{"formula": "amorphous SiO2/HfO2 with an oxide layer of 75% Y and 25% Nd", "xc": "ML-r2SCAN", "remark": "a learned potential made the glass; this method failed a lab check; the HfO2 is largely crystalline", "change in threshold voltage [V]": -0.447}
{"formula": "a-SiO2/a-HfO2 (oxide layer: 50% Nb + 50% Tl)", "xc": "ML-r2SCAN", "remark": "a learned potential made the glass; this method failed a lab check; the HfO2 is largely crystalline", "change in threshold voltage [V]": -0.640}
{"formula": "a-SiO2/a-HfO2 (oxide layer: 75% Ga + 25% Lu)", "xc": "ML-r2SCAN", "remark": "a learned potential made the glass; this method failed a lab check; the HfO2 is largely crystalline", "change in threshold voltage [V]": 0.026}
{"formula": "a-SiO2/a-HfO2 (oxide layer: 50% La + 50% Pa)", "xc": "ML-r2SCAN", "remark": "a learned potential made the glass; this method failed a lab check; the HfO2 is largely crystalline", "change in threshold voltage [V]": -0.347}
{"formula": "amorphous SiO2/HfO2 with an oxide layer of 50% Al and 50% Sn", "xc": "ML-r2SCAN", "remark": "a learned potential made the glass; this method failed a lab check; the HfO2 is largely crystalline", "change in threshold voltage [V]": 0.047}
{"formula": "a-SiO2/a-HfO2 (oxide layer: 50% Ba + 50% Sn)", "xc": "ML-r2SCAN", "remark": "a learned potential made the glass; this method failed a lab check; the HfO2 is largely crystalline", "change in threshold voltage [V]": -0.796}
{"formula": "amorphous SiO2/HfO2 with an oxide layer of 50% Dy and 50% Sn", "xc": "ML-r2SCAN", "remark": "a learned potential made the glass; this method failed a lab check; the HfO2 is largely crystalline", "change in threshold voltage [V]": -0.201}
{"formula": "a-SiO2/a-HfO2 (oxide layer: 50% Ce + 50% La)", "xc": "ML-r2SCAN", "remark": "a learned potential made the glass; this method failed a lab check; the HfO2 is largely crystalline", "change in threshold voltage [V]": -0.541}
{"formula": "a-SiO2/a-HfO2 (oxide layer: 50% C + 50% In)", "xc": "ML-r2SCAN", "remark": "a learned potential made the glass; this method failed a lab check; the HfO2 is largely crystalline", "change in threshold voltage [V]": -0.242}
{"formula": "amorphous SiO2/HfO2 interface with 10.9×10¹⁴ cations per cm² (50% Ac, 50% Gd) added as an oxide layer", "xc": "ML-r2SCAN", "remark": "a learned potential made the glass; this method failed a lab check; the HfO2 is largely crystalline", "change in threshold voltage [V]": -0.547}
{"formula": "amorphous SiO2/HfO2 with an oxide layer of 50% Al and 50% Zr", "xc": "ML-r2SCAN", "remark": "a learned potential made the glass; this method failed a lab check; the HfO2 is largely crystalline", "change in threshold voltage [V]": 0.038}
{"formula": "amorphous SiO2/HfO2 interface with 3.6×10¹⁴ cations per cm² (50% Mg, 50% Zr) added as an oxide layer", "xc": "ML-r2SCAN", "remark": "a learned potential made the glass; this method failed a lab check; the HfO2 is largely crystalline", "change in threshold voltage [V]": -0.186}
{"formula": "a-SiO2/a-HfO2 (oxide layer: 50% Gd + 50% Ta)", "xc": "ML-r2SCAN", "remark": "a learned potential made the glass; this method failed a lab check; the HfO2 is largely crystalline", "change in threshold voltage [V]": -0.209}
{"formula": "amorphous SiO2/HfO2 with an oxide layer of 50% Gd and 50% Sr", "xc": "ML-r2SCAN", "remark": "a learned potential made the glass; this method failed a lab check; the HfO2 is largely crystalline", "change in threshold voltage [V]": -0.859}
{"formula": "amorphous SiO2/HfO2 with an oxide layer of Ta, at 3.6×10¹⁴ cations/cm²", "xc": "ML-r2SCAN", "remark": "a learned potential made the glass; this method failed a lab check; the HfO2 is largely crystalline", "change in threshold voltage [V]": -0.220}
{"formula": "amorphous SiO2/HfO2 interface with 10.9×10¹⁴ cations per cm² (50% Cs, 50% Ta) added as an oxide layer", "xc": "ML-r2SCAN", "remark": "a learned potential made the glass; this method failed a lab check; the HfO2 is largely crystalline", "change in threshold voltage [V]": -1.194}
{"formula": "a-SiO2/BO_x/a-HfO2 (3.6×10¹⁴ B atoms/cm² in the interlayer)", "xc": "ML-r2SCAN", "remark": "a learned potential made the glass; this method failed a lab check; the HfO2 is largely crystalline", "change in threshold voltage [V]": -0.140}
{"formula": "a-SiO2/a-HfO2 (oxide layer: 75% Ti + 25% Zr)", "xc": "ML-r2SCAN", "remark": "a learned potential made the glass; this method failed a lab check; the HfO2 is largely crystalline", "change in threshold voltage [V]": -0.066}
{"formula": "a-SiO2/a-HfO2 (oxide layer: 75% B + 25% Dy)", "xc": "ML-r2SCAN", "remark": "a learned potential made the glass; this method failed a lab check; the HfO2 is largely crystalline", "change in threshold voltage [V]": -0.230}
{"formula": "a-SiO2/a-HfO2 (oxide layer: 50% W + 50% In)", "xc": "ML-r2SCAN", "remark": "a learned potential made the glass; this method failed a lab check; the HfO2 is largely crystalline", "change in threshold voltage [V]": -0.194}
{"formula": "a-SiO2/a-HfO2 (oxide layer: 75% Al + 25% Sr)", "xc": "ML-r2SCAN", "remark": "a learned potential made the glass; this method failed a lab check; the HfO2 is largely crystalline", "change in threshold voltage [V]": -0.286}
{"formula": "a-SiO2/a-HfO2 (oxide layer: 75% Tc + 25% Pm)", "xc": "ML-r2SCAN", "remark": "a learned potential made the glass; this method failed a lab check; the HfO2 is largely crystalline", "change in threshold voltage [V]": -0.309}
{"formula": "a-SiO2/a-HfO2 (oxide layer: 75% Y + 25% B)", "xc": "ML-r2SCAN", "remark": "a learned potential made the glass; this method failed a lab check; the HfO2 is largely crystalline", "change in threshold voltage [V]": -0.312}
{"formula": "a-SiO2/a-HfO2 (oxide layer: 75% Sm + 25% Li)", "xc": "ML-r2SCAN", "remark": "a learned potential made the glass; this method failed a lab check; the HfO2 is largely crystalline", "change in threshold voltage [V]": -0.640}
{"formula": "a-SiO2/a-HfO2 (W oxide layer)", "xc": "ML-r2SCAN", "remark": "a learned potential made the glass; this method failed a lab check; the HfO2 is largely crystalline", "change in threshold voltage [V]": -0.222}
{"formula": "amorphous SiO2/HfO2 with an oxide layer of 75% Ti and 25% La", "xc": "ML-r2SCAN", "remark": "a learned potential made the glass; this method failed a lab check; the HfO2 is largely crystalline", "change in threshold voltage [V]": -0.219}
{"formula": "a-SiO2/a-HfO2 (oxide layer: 75% W + 25% Te)", "xc": "ML-r2SCAN", "remark": "a learned potential made the glass; this method failed a lab check; the HfO2 is largely crystalline", "change in threshold voltage [V]": -0.541}
{"formula": "a-SiO2/a-HfO2 (oxide layer: 75% Lu + 25% Sn)", "xc": "ML-r2SCAN", "remark": "a learned potential made the glass; this method failed a lab check; the HfO2 is largely crystalline", "change in threshold voltage [V]": -0.201}
{"formula": "amorphous SiO2/HfO2 with an oxide layer of 50% Ba and 50% Mo", "xc": "ML-r2SCAN", "remark": "a learned potential made the glass; this method failed a lab check; the HfO2 is largely crystalline", "change in threshold voltage [V]": -0.851}
{"formula": "a-SiO2/a-HfO2 (oxide layer: 75% Ti + 25% Rb)", "xc": "ML-r2SCAN", "remark": "a learned potential made the glass; this method failed a lab check; the HfO2 is largely crystalline", "change in threshold voltage [V]": -0.692}
{"formula": "amorphous SiO2/HfO2 with an oxide layer of 75% Sn and 25% Pa", "xc": "ML-r2SCAN", "remark": "a learned potential made the glass; this method failed a lab check; the HfO2 is largely crystalline", "change in threshold voltage [V]": -0.085}
{"formula": "a-SiO2/a-HfO2 (oxide layer: 50% La + 50% Zr)", "xc": "ML-r2SCAN", "remark": "a learned potential made the glass; this method failed a lab check; the HfO2 is largely crystalline", "change in threshold voltage [V]": -0.400}